# Output of a DFT surrogate for known or invented materials (not simulated directly)

Formula & Theory & Remark & Work of separation [J/m²] \\
\hline
TaP(001) [I4$_{1}$md] with a BaTe(100) [Fm$\bar{3}$m] overlayer, fit 4 & ML-r2SCAN+rVV10 & this method failed a lab check & 1.7 \\